ZnAl2SnO6 (space group R3, rhombohedral) by an ML model of an optimally tuned hybrid with spin-orbit coupling => estimated energy band gap 5.8 eV
Ba7Sr2Si12O15(GeN2)6N8 (space group P1, triclinic) by ML-PBE0 => estimated energy band gap 5.5 eV
In3AlGeSiAs4 (space group Cm, monoclinic) by ML-HSE06 with spin-orbit coupling => estimated energy band gap 1.0 eV
MgMnIn4O8 (space group R3m, rhombohedral) by ML-HSE => estimated energy band gap 1.2 eV
Hf15VO32 (space group P1) by ML-HSE => estimated energy band gap 3.3 eV
(H3O)2TeCl6 (space group R-3) by ML-evGW0 => estimated energy band gap 5.3 eV
Cs2InCl5 (space group Pnma, orthorhombic) by ML-HSE => estimated energy band gap 4.6 eV
Ra2SbCl (space group R-3m, rhombohedral) by ML-HSE => estimated energy band gap 1.5 eV
CsYMnS3 (space group Cmcm, orthorhombic) by ML-HSE => estimated energy band gap 3.2 eV
ScIn5GaAl5TeS17 (space group P1, triclinic) by ML-HSE => estimated energy band gap 3.0 eV
Rb6PtGe2S8 (space group I-4) by ML-HSE => estimated energy band gap 3.0 eV
K3TbO4(OB)2 (space group Pccn) by ML-HSE (remark: 4f levels left out) => estimated energy band gap 5.2 eV
SrGeAs2 (space group C2/c, monoclinic) by ML-HSE => estimated energy band gap 1.1 eV
K2PuAlZnF11 (space group Cmmm) by ML-HSE => estimated energy band gap 3.8 eV
K2InPdP2 (space group P-6m2, hexagonal) by ML-HSE => estimated energy band gap 0.0 eV
Rb3LiPu2Se6 (space group C2/m, monoclinic) by ML-HSE => estimated energy band gap 1.3 eV
K3Rb9Na4Mo8O32 (space group P1, triclinic) by ML-HSE => estimated energy band gap 5.7 eV
CsYHg2S4 (space group P-3m1) by ML-HSE06+D3 => estimated energy band gap 2.6 eV
Y2RhIrW2O12 (space group Pc) by ML-HSE => estimated energy band gap 2.2 eV
Rb5DyO4 (space group Pmmn, orthorhombic) by ML-HSE (remark: 4f levels left out) => estimated energy band gap 3.0 eV
SnTiB2O6 (space group I-42d, tetragonal) by ML-GW (G₀W₀@r²SCAN) => estimated energy band gap 4.3 eV
Fr2LiGaF6 (space group Fm-3m, cubic) by ML-HSE => estimated energy band gap 8.1 eV
W2Si2SeO7 (space group Pc) by an ML model of an optimally tuned hybrid with spin-orbit coupling => estimated energy band gap 2.7 eV
RhSn2Te5 (space group R-3m, rhombohedral) by ML-HSE06+D3 => estimated energy band gap 0.0 eV
InMoF6 (space group P-1, triclinic) by ML-GW (G₀W₀@r²SCAN) => estimated energy band gap 4.1 eV
C4At5N2SCl (space group Cmcm, orthorhombic) by ML-HSE => estimated energy band gap 1.9 eV
Ba3Cu3Sc4O12 (space group I4/mcm, tetragonal) by ML-HSE => estimated energy band gap 3.2 eV
BaAlMg5 (space group Pm, monoclinic) by ML-HSE => estimated energy band gap 0.0 eV
CaZrO2 (space group P6_3/mmc, hexagonal) by ML-HSE => estimated energy band gap 1.3 eV
CsBaPuO4 (space group I4mm) by ML-HSE => estimated energy band gap 2.8 eV
Tl3Sb7O9S3 (space group P6_3, hexagonal) by ML-HSE => estimated energy band gap 2.8 eV
SrScSb (space group P4/nmm, tetragonal) by ML-HSE => estimated energy band gap 0.0 eV